Estimates for ideal, clean interfaces

rhombohedral RbTbSe2(10-11) with an orthorhombic Ni3B(001) overlayer was studied in surrogate r2SCAN+rVV10 (remark: this method failed a lab check: work of separation), where its work of separation equals 1.2 J m-2.
Within surrogate r2SCAN+rVV10, tetragonal Nb3Si2(100) with a bct Pa(101) overlayer is found to have a work of separation of 4 J m-2.
cubic ZrRh3(100) with a fcc Au(100) overlayer was studied in surrogate r2SCAN+rVV10, where its work of separation equals 3.8 J m-2.
orthorhombic PdSe2(001) with an orthorhombic RuP2(101) overlayer was studied in surrogate r2SCAN+rVV10, where its work of separation equals 1.2 J m-2.
trigonal Ge2As2Te5(0001) with a 4H-CdBr2(0001) [4H polytype] overlayer was studied in surrogate r2SCAN+rVV10, where its work of separation equals 0.3 J m-2.
Within surrogate r2SCAN+rVV10, cubic MgAg(100) with a tetragonal Nb4N5(001) overlayer is found to have a work of separation of 1.8 J m-2.
Within surrogate r2SCAN+rVV10, I41/amd Sn(100) on Pm-3m LuPd(110) is found to have a work of separation of 2 J m-2.
Within surrogate r2SCAN+rVV10, cubic CuBr(111)A with a cubic ZnSe(111)A overlayer is found to have a work of separation of 1 J m-2.